Learned estimates of DFT results for materials that may not exist (not calculations):

ML-r²SCAN+rVV10 predicts that HoLiS₂ (#156) has a heat of formation of -2.11 eV per atom. ML-r²SCAN+rVV10 with HSE06 band edges predicts that a ZnO (0001)A [P6₃mc]/Ge (100) [Fd3̄m] stack has a valence-band offset (ZnO minus Ge) of -2.21 eV. ML-r²SCAN+rVV10 with HSE06 band edges predicts that HfSiS/ML PtS₂ (remark: this method failed a lab check) has a φBn of 0.66 eV. ML-r²SCAN+rVV10 gives amorphous Ge₀.₂₉Te₀.₁₆Se₀.₅₅ (remark: a learned potential made the glass) a formation energy of -0.14 eV per atom.